# Properties predicted by machine learning for materials that may not exist

Ge12H20CuN12Na2O18 in P-1, #2 | ML-r2SCAN+rVV10 | Poisson ratio: 0.284
OsLa3F3 in I4132, #214 | ML-r2SCAN+rVV10 | Poisson ratio: 0.336
Ta18Nb5B2Mo2Pd3 in C222, #21 | ML-r²SCAN | Poisson ratio: 0.323
Cd2Hf in P6/mmm, #191 | ML-r²SCAN | Poisson ratio: 0.273